Approximate values from a learned model for real and hypothetical materials (not calculations):

With ML-r2SCAN+rVV10 with HSE06 band edges, we obtain for GeAsSe(001)/AlInP2(100) [zincblende (110)], fit 4 a valence offset (film less substrate) of -0.41 eV.